All values below are estimates from a machine-learned model of what the named method would give, not calculations or measurements. Some random noise has been added.

Entry for the nearest-neighbour pair of an extra vanadium atom between lattice sites and the Bi-on-O substitution in Al2O3 (C2/m): ML-estimated HSE06 pair binding strength (energy by which the neutral pair lies below its separate neutral constituents) = about 3.7 eV.
As for one H atom in an interstitial position and interstitial Zr in adjacent positions in the zinc-blende GaAs lattice, the association energy (energy released on pairing, with all species neutral) with ML-estimated HSE06 comes out at 1.6 eV.
When the defect in germanium made by adding the W interstitial to the vacancy-dopant cluster P4V (remark: all defects neutral) is treated with ML-estimated HSE06, the incremental interstitial binding energy is about 3.32 eV.
Turning to a single Si atom replacing Mo and the O-on-Se substitution on neighbouring sites in monolayer MoSe2, the ML-estimated HSE06 defect binding energy (pair and separate parts all uncharged, positive means bound) amounts to 0.7 eV.
The table lists the ML-estimated HSE06 defect binding energy (pair and separate parts all uncharged, positive means bound) for the nearest-neighbour pair of Ca substituting for Si and a single Ni interstitial in SiGe, ordered as zinc blende (the real alloy is random) as about 2.1 eV.
Estimated pairwise binding energy for Ga2O3 containing the Bi-on-Ga substitution and the N_O substitutional defect as nearest neighbours (remark: all defects neutral) (ML-estimated HSE06): 3.2 eV.
Density functional theory with ML-estimated HSE06 puts the pair stabilization energy (energy saved by combining two neutral defects into a neutral complex) for SiGe, ordered as zinc blende (the real alloy is random) with one C atom in place of a host Si atom sitting right next to the Zr-on-Ge substitution at 1.54 eV.
In the case of Sb substituting for Si in the interfacial region of Mo3P (relaxed from COD 4333614)/Si(111) (remark: an idealized interface), the segregation energy per atom (most stable interface position minus a position inside the semiconductor) from ML-estimated r2SCAN is -0.59 eV.
